Estimates for ideal, clean interfaces

## cubic LaSb(100)/cubic V3Ge(100) interface
estimated r2SCAN+rVV10 results
work of separation W_sep: 2.52 J m-2

## orthorhombic Sr2Ge(100)/trigonal Li2ZrF6(10-11) interface
estimated r2SCAN+rVV10 results
work of separation W_sep: 0.43 J m-2

## P-31m Ta2N(0001) on Immm Sr2PdO3(001)
estimated r2SCAN+rVV10 results
remark: this method failed a lab check: work of separation
work of separation W_sep: 2.09 J m-2

## hexagonal Y5Ge3(0001)/hexagonal WS2(0001) interface
estimated r2SCAN+rVV10 results
remark: this method failed a lab check: work of separation
work of separation W_sep: 1.3 J m-2

## P-3m1 ZrTe2(0001) on Pm-3m Ti3InN(100)
estimated r2SCAN+rVV10 results
work of separation W_sep: 1.17 J m-2

## hexagonal V2AlC(0001)/monoclinic InTaO4(110) interface
estimated r2SCAN+rVV10 results
remark: this method failed a lab check: work of separation
work of separation W_sep: 2.74 J m-2

## P21/c MoO2(010) on P63/mmc Hf(10-11)
estimated r2SCAN+rVV10 results
work of separation W_sep: 3.92 J m-2

## P-3m1 ZrTe2(0001) on R-3c LaAlO3(0001)
estimated r2SCAN+rVV10 results
remark: this method failed a lab check: work of separation
work of separation W_sep: 0.3 J m-2

## I4/mmm Pt2Si(101) on P-3m1 CaZn2As2(0001)
estimated r2SCAN+rVV10 results
remark: this method failed a lab check: work of separation
work of separation W_sep: 1.8 J m-2

## rhombohedral KDyS2(10-11)/rhombohedral Sr2NBr(10-11) interface
estimated r2SCAN+rVV10 results
work of separation W_sep: 0.81 J m-2

## rhombohedral SrSn2As2(0001)/orthorhombic Cs2Se3(110) interface
estimated r2SCAN+rVV10 results
remark: this method failed a lab check: work of separation
work of separation W_sep: 0.37 J m-2

## tetragonal CoPt(001)/triclinic HfZrO4(001) [baddeleyite (001)] interface
estimated r2SCAN+rVV10 results
remark: this method failed a lab check: work of separation
work of separation W_sep: 2.07 J m-2

## I4/mmm NbGa3(112) on P21/m TaSe3(001)
estimated r2SCAN+rVV10 results
work of separation W_sep: 1.04 J m-2

## cubic TiRe(100)/rhombohedral RbNdS2(0001) interface
estimated r2SCAN+rVV10 results
remark: this method failed a lab check: work of separation
work of separation W_sep: 0.48 J m-2

## cubic Ir(100)/rhombohedral TlErS2(0001) interface
estimated r2SCAN+rVV10 results
remark: this method failed a lab check: work of separation
work of separation W_sep: 1.07 J m-2

## cubic Nb3Al2C(100)/cubic ZrB12(100) interface
estimated r2SCAN+rVV10 results
work of separation W_sep: 4.23 J m-2